## Nd4Ga16Fe3Ni in P-42m
ML-DFT-PBEsol results
ΔH_f: -0.5 eV/atom

## KLiIn2Mo4O16 in P21
ML-DFT (r2SCAN) results
ΔH_f: -2.1 eV/atom